A fitted model's guesses for known or invented materials (not first-principles results):

Sr3Cu4Zr2 (space group C2/m) by ML-r²SCAN → volume per atom 25.2 Å3/atom
P4Se10 (space group P6_3mc) by ML-r2SCAN+rVV10 → volume per atom 28.5 Å3/atom